According to ML-r2SCAN+rVV10, Rb4NbSeI9Cl [P1, No. 1] has a conduction-band effective mass of 2.71 m_0.